Machine-learning estimates for known or invented materials:

formula, symmetry, case, functional, remark, result
Rb4Ta2Cr6Pb2O29, "P2_1, #4", -, ML-hybrid DFT (HSE06), -, predicted E_gap 3.3 eV
Ni(Si) alloy at 450 K, -, -, ML-DFT (r2SCAN), -, intergranular segregation free energy -0.4 eV
TlVO(SeO4)2, "P2_12_12_1, #19", native Tl interstitial (Tl_i), ML-r2SCAN with HSE06 band edges, further charges may be stable, charge-state transition level (+1/0) referenced to the VBM 2.2 eV
amorphous hafnium phosphorus silicon zirconium oxide (Hf0.66P0.15Si0.1Zr0.09O2.075), -, -, ML-DFT (r2SCAN), a learned potential made the glass, DC dielectric constant 14
amorphous Si40Al30Ta30 oxide, -, -, an ML model of a learned potential, -, ρ 3.9 g/cm3
ScNi3Zn4, "I4/mmm, #139", -, ML-DFT (r2SCAN), -, predicted E_gap 0.0 eV
YPd3 on GaN(000-1), -, -, ML-DFT (r2SCAN), -, specific interface energy γi 1.2 J m-2
film of Nb3In on GaN(10-10), -, -, ML-r2SCAN with HSE06 band edges, this method failed a lab check, electron Schottky barrier 0.9 eV
film of HfB2 on AlGaSb2(001), -, -, ML-DFT (r2SCAN), -, specific interface energy γi 2.1 J m-2
tetragonal CuGaTe2(110) deposited on cubic GaP(110), -, -, ML-r2SCAN+rVV10, this method failed a lab check, work of separation 1.1 J m-2
BiInV2O8, "P-3m1, #164", -, ML-hybrid DFT (HSE06), -, formation energy per atom -2.0 eV atom⁻¹
NbNiCuAl, "F-43m, #216", -, ML-DFT (r2SCAN), -, formation energy per atom -0.3 eV atom⁻¹
NbP2S6, "P4_2/m, #84", As on the S site (As_S), ML-r2SCAN with HSE06 band edges, further charges may be stable, charge-state transition level (0/−1) referenced to the VBM 1.1 eV
SrNiIn4, Cmcm, "In and Ni on each other's sites, charge: 0", ML-DFT (r2SCAN), -, swap energy ΔE_swap for two nearby atoms 1.5 eV
GeHBr, "P-3m1, #164", -, "ML-r2SCAN, without spin-orbit coupling", -, CBM effective mass 0.3 m₀
CaPt3, Pm-3m, -, ML-PBEsol + SOC, -, resistivity ρ at 300 K 21 uOhm cm